Estimated by a model fitted to DFT

[surrogate DFT (r2SCAN)] InGaAs2 in P-4m2, Si migration by the interstitial mechanism, ordered zinc-blende, charge 0: migration barrier = 0.54 eV
[estimated hybrid DFT (HSE06)] wurtzite ZnO in P63mc, S on O's site next to interstitial Na: binding energy (positive if they attract) (between neutral defects) = 0.11 eV
[surrogate hybrid DFT (HSE06)] HfZrO4 (hafnium zirconate) in #7, pair made of Be on the Zr site and Mn on the Hf site, atomically ordered alloy (remark: shallow levels aren't counted): transition level below conduction band (+2/+1) = 4.94 eV
[surrogate hybrid DFT (HSE06)] cubic diamond (carbon), pair made of a vacancy and an interstitial Cr atom (remark: shallow levels aren't counted): transition level above valence band (+1/0) = 1.67 eV
[ML-predicted hybrid DFT (HSE06)] quartz (silicon dioxide) in #154, pair made of P on the Si site and an interstitial Li atom: binding energy (positive if they attract) (P_Si(+1) + Li_i(+1) → P_Si–Li_i(+2)) = -1.33 eV
[ML-predicted hybrid DFT (HSE06)] 4H-carborundum, pair made of Re on the Si site and an interstitial Cu atom: binding energy (positive if they attract) (Fermi level at mid-gap) = 0.52 eV
[surrogate hybrid DFT (HSE06)] diamond-cubic germanium in #227, pair made of a substitutional Al atom and a substitutional Be atom: binding energy (positive if they attract) (between neutral defects) = -0.23 eV
[surrogate hybrid DFT (HSE06)] wurtzite gallium(III) nitride in #186, pair made of W on the Ga site and the N self-interstitial (remark: shallow levels aren't counted): transition level above valence band (+3/+2) = 0.34 eV
[surrogate hybrid DFT (HSE06)] zincblende GeSi, pair made of F on the Ge site and an interstitial H atom, atomically ordered alloy (remark: shallow levels aren't counted): transition level above valence band (0/-1) = 1.05 eV
[surrogate DFT (r2SCAN)] garnet Y3Al5O12 in #230, interstitial Bi (Bi_i) diffusion, triply positive: migration barrier = 1.22 eV
[ML-predicted hybrid DFT (HSE06)] sinoite (disilicon dinitride oxide), pair made of Ga on the Si site and antisite Si on the N sublattice (remark: shallow levels aren't counted): transition level above valence band (+3/+2) = 1.13 eV
[estimated hybrid DFT (HSE06)] wurtzite aluminium nitride, pair made of Br on the N site and Lu on the Al site: binding energy (positive if they attract) (Br_N(0) + Lu_Al(0) → Br_N–Lu_Al(0)) = 0.35 eV